Learned estimates of DFT results for real and hypothetical materials (not calculations).

According to ML-r2SCAN, the (100) surface of Na2Li3UCu2Sn3Se10 (space group P-1) has an ionization energy of 4.69 eV. At the ML-r2SCAN+rVV10 level, the HgZn3Te4 (102) surface (space group No. 121) shows an ionization energy of 5.35 eV. According to ML-r2SCAN, the Sr2IrNbO6 (11-2) surface (space group No. 12) has an ionization energy of 4.60 eV. At the ML-r2SCAN level, the (010) surface of Na2MnS2 (space group Ibam) shows an ionization energy of 4.08 eV. According to ML-r2SCAN, the Sr5Ga3F19 (001) surface (space group No. 87) has an ionization energy of 8.20 eV. According to ML-r2SCAN, the Tl2Ti2S5 (001) surface (space group No. 12) has an ionization energy of 5.13 eV. At the ML-r2SCAN+rVV10 level, the CaGeSe2 (110) surface (space group No. 26) shows an ionization energy of 4.61 eV. At the ML-r2SCAN+D4 level, the As2S2Se6 (10-1) surface (space group No. 14) shows an ionization energy of 5.50 eV.